Q: What does ML-r²SCAN+U give for CaCu3Zn4O12 (Im-3)?
A: The imaginary dielectric function ε_2 (interband only) at 1.25 eV is 6.4.

Q: What does ML-r2SCAN meta-GGA give for Eu2MgPd3Sb4 (P-4m2)?
A: The imaginary dielectric function ε_2 (interband only) at 1.25 eV is 11.8.

Task: estimate the ML-r2SCAN meta-GGA result for B4 Ho1 Ru2 V6 (Ia-3d, cubic).
Answer: imaginary dielectric function ε_2 (interband only) at 1.25 eV 39.0

Task: estimate the ML-r2SCAN meta-GGA result for C1 Co1 Mo2 (Cmcm, orthorhombic).
Answer: imaginary dielectric function ε_2 (interband only) at 1.25 eV 45.4

Q: What does ML-r2SCAN meta-GGA give for Ga2 Hf5 Os6 (I4/mmm, tetragonal)?
A: The imaginary dielectric function ε_2 (interband only) at 1.25 eV is 17.0.

Q: What does ML-r2SCAN meta-GGA give for Ca8 In1 Mg1 Zn10 (P4/mmm, tetragonal)?
A: The imaginary dielectric function ε_2 (interband only) at 1.25 eV is 14.7.

Q: What does ML-r²SCAN+rVV10 give for C2 Sb1 Te2 (C2/m, monoclinic)?
A: The imaginary dielectric function ε_2 (interband only) at 1.25 eV is 6.0.

Q: What does ML-r2SCAN meta-GGA give for Sc2CoNi (Fm-3m)?
A: The imaginary dielectric function ε_2 (interband only) at 1.25 eV is 16.9.

Q: What does ML-r2SCAN meta-GGA give for Cr1 Pd1 Sc1 Sn1 (R3m, rhombohedral)?
A: The imaginary dielectric function ε_2 (interband only) at 1.25 eV is 20.0.

Q: What does ML-r2SCAN meta-GGA give for Sr3 Zn2 (Immm, orthorhombic)?
A: The imaginary dielectric function ε_2 (interband only) at 1.25 eV is 20.2.

Task: estimate the ML-r²SCAN+rVV10 result for As1 Cr20 F6 H20 O4 S8 (P-1, triclinic).
Answer: imaginary dielectric function ε_2 (interband only) at 1.25 eV 3.60

Task: estimate the ML-r2SCAN meta-GGA result for Ni2 Si3 Zr1 (I4/mmm, tetragonal).
Answer: imaginary dielectric function ε_2 (interband only) at 1.25 eV 23.2

Task: estimate the ML-r²SCAN+rVV10 result for ordered Ga0.5In0.5Sn (P-31c, trigonal).
Answer: imaginary dielectric function ε_2 (interband only) at 1.25 eV 46.4

Q: What does ML-r2SCAN meta-GGA give for Bi1 C1 Mg2 Sn1 (P4/mmm, tetragonal)?
A: The imaginary dielectric function ε_2 (interband only) at 1.25 eV is 15.8.

Q: What does ML-r2SCAN meta-GGA give for Ga2 Gd3 (I4/mcm, tetragonal)?
A: The imaginary dielectric function ε_2 (interband only) at 1.25 eV is 28.4.

Task: estimate the ML-r2SCAN meta-GGA result for LaIrRhSc2 (P4/nmm).
Answer: imaginary dielectric function ε_2 (interband only) at 1.25 eV 27.0

Q: What does ML-r2SCAN meta-GGA give for Au1 Mg3 Pd2 Si3 (P-62m, hexagonal)?
A: The imaginary dielectric function ε_2 (interband only) at 1.25 eV is 24.8.

Q: What does ML-r2SCAN meta-GGA give for Ca3YAu4 (Ama2)?
A: The imaginary dielectric function ε_2 (interband only) at 1.25 eV is 19.3.

Task: estimate the ML-r2SCAN meta-GGA result for Hf1 Ni1 Pt3 Sb3 Sr2 (P-4m2, tetragonal).
Answer: imaginary dielectric function ε_2 (interband only) at 1.25 eV 14.5

Q: What does ML-r2SCAN meta-GGA give for Ag3 Ir4 Si1 (P2/m, monoclinic)?
A: The imaginary dielectric function ε_2 (interband only) at 1.25 eV is 28.3.

Q: What does ML-r2SCAN meta-GGA give for Ca2 Cu4 In3 (Cmce, orthorhombic)?
A: The imaginary dielectric function ε_2 (interband only) at 1.25 eV is 30.4.

Q: What does ML-r2SCAN meta-GGA give for Ir2 Ni1 Si2 Y1 (Imma, orthorhombic)?
A: The imaginary dielectric function ε_2 (interband only) at 1.25 eV is 24.4.

Task: estimate the ML-r2SCAN meta-GGA result for Ni2 Rh1 Ti3 (P4/mmm, tetragonal).
Answer: imaginary dielectric function ε_2 (interband only) at 1.25 eV 23.6

Task: estimate the ML-r2SCAN meta-GGA result for Bi6 Fe50 Ni8 Rh3 Sr3 (P1, triclinic).
Answer: imaginary dielectric function ε_2 (interband only) at 1.25 eV 30.8